{"formula": "Hf4Mg2N", "sg": "Fd-3m", "xc": "ML-hybrid DFT (HSE06)", "predicted band gap [eV]": 0.00}
{"formula": "K5Ag3Au2C10N10", "sg": "I222", "xc": "ML-hybrid DFT (HSE06)", "predicted band gap [eV]": 3.51}